These calculated values have been blurred a little, so none is exact.

Density functional theory with approximate r2SCAN with HSE06 band edges puts the n-type barrier height for Ru2Si on AlP(110) (remark: this method failed a lab check: a barrier's change between two contacts on one III–V crystal; this method failed a lab check: a barrier's change between two nitrides or other such compounds on Si or Ge) at 0.88 eV.
We consider a phosphorus–magnesium defect pair (PN–MgGa) in wurtzite gallium(III) nitride (remark: Mg_Ga–P_N can rearrange into a lower defect), for which the approximate DFT (r2SCAN) pair binding energy for Mg_Ga^{-1} + P_N^{+1} ⇌ (Mg_Ga-P_N)^{0} (positive if bound) is about 0.72 eV.
Modelling a silicon–germanium defect pair (SiN–GeSi) in beta-silicon nitride (remark: Ge_Si–Si_N can rearrange into a lower defect) with approximate DFT (r2SCAN), one finds that the pair binding energy for Ge_Si^{0} + Si_N^{+2} ⇌ (Ge_Si-Si_N)^{+2} (positive if bound) is 2.06 eV.
Next is InGaP2(001) (P-4m2) [zincblende (100)] grown on Cu2WS4(001) (I-42m), where approximate r2SCAN+rVV10 with HSE06 band edges puts the conduction-band edge of the film above that of the substrate at about 1.7 eV.
What does approximate r2SCAN (VASP, unrelaxed, cells: 4, spin orbit: False) give for the electron injection barrier shift of the antimony dopant replacing silicon at site 3 of atomic plane 4 (coordinated by 4 Si) at the interface between silicon and amorphous Ni0.50Si0.50, sample 4? about -1.1 eV.
For a titanium–fluorine defect pair (TiHf–FO) in polar orthorhombic hafnium dioxide (Pca21), approximate hybrid DFT (HSE06) gives the pair binding energy for neutral pair from neutral constituents (positive if bound) as 2.43 eV.
The approximate HSE06+SOC data give the conduction-band edge of the second layer above that of the first layer for the Ge/Al0.875Ga0.125As heterojunction, pseudomorphic on Ge(110) (remark: this method failed a lab check: barrier for electrons) as 0.04 eV.
For reference, the approximate HSE06 (Ansatz, unrelaxed) E_seg relative to the bulk for Ga for Si in plane 3 (site 2, with 1 Ge and 3 Si as neighbours) at a contact of amorphous Ti0.50(Si,Ge)0.50 on Si0.5Ge0.5, sample 13 is -0.65 eV.
The approximate hybrid DFT (HSE06) value of the ε(0/-2) − Ev for Al on Zr's site next to N on O's site in monoclinic ZrO2 (P21/c) (remark: the host may rearrange around Al_Zr–N_O(0)) is about 2.33 eV.
Based on approximate r2SCAN+rVV10, the work of separation for a film of TbAs(100) (Fm-3m) on Bi2O2Te(112) (I4/mmm) (remark: this method failed a lab check: work of separation) is estimated at about 0.49 J/m^2.
Approximate r2SCAN+rVV10 puts the work of separation for a film of InGaSb2(100) (P-4m2) [zincblende (110)] on CaPtF6(01-12) (R-3) at about 1.14 J/m^2.
The approximate r2SCAN with HSE06 band edges value of the p-type barrier height for Pt5Ga3 on GaN(0001) (remark: this method failed its lab check) is about 2.27 eV.
Applied to the In0.25Al0.75As/In0.5625Al0.125Ga0.3125As0.5P0.5 heterojunction, pseudomorphic on AlP0.5625Sb0.4375(001), approximate HSE06+SOC gives the valence-band edge of the first layer above that of the second layer as about -0.2 eV.
For a system consisting of diffusion of interstitial gold in fluorite-type calcium fluoride (Fm-3m, q=-1) (remark: In r2SCAN a form with the displaced host atom further from the guest, or the host further rearranged, lies up to 0.6 eV below the lowest compact form; The lowest form's or the saddle's largest moves, in the smaller cell and then in HSE06, add up to over 0.8 Å, so HSE06's value is less sure), the approximate DFT (r2SCAN) 2D migration barrier in the (1 1 1) plane is 0.20 eV.
For a system consisting of diffusion of interstitial nitrogen in zinc-blende indium(III) phosphide (F-43m, q=+1, unpaired electrons: 2) (remark: If the spin changes on the way, to 0 unpaired electrons, the barrier in r2SCAN could be as low as 1.08 eV; If the spin changes on the way, to 0 unpaired electrons, the barrier in HSE06 could be as low as 1.18 eV), the approximate DFT (r2SCAN) migration barrier for 3D percolation is 1.25 eV.
If approximate DFT (r2SCAN) is used for Al on C's site next to S on C's site in C (Fd-3m), the resulting ε(0/-1) − Ev is 4.12 eV.
